Surrogate-model predictions

ZnSnF6 (01-12) (R-3) on K2SO4 (100) (Pnma)
functional: ML-r²SCAN+rVV10
work of separation: 0.5 J/m²

TaAs2 (20-1) (C2/m) on V (100) (Im-3m)
functional: ML-r²SCAN+rVV10
work of separation: 3.7 J/m²

InGaAs2 (001) (P-4m2) [zincblende (100)] on CuGaO2 (01-12) (R-3m)
functional: ML-r²SCAN+rVV10
work of separation: 0.8 J/m²

YbSi2 (10-11) (P6/mmm) on Si (110) (Fd-3m)
functional: ML-r²SCAN+rVV10
remark: this method failed a lab check: work of separation
work of separation: 2.1 J/m²